Machine-learning estimates for materials that may not exist (not calculations).

| Crystal | Space group | Case | Functional | N adsorption energy (HSE06) [eV] |
|---|---|---|---|---|
| Sc4 Si3 | #220 | (100) surface | an ML model of the study of adsorption in HSE06 (starting from r²SCAN's structures) | -2.17 |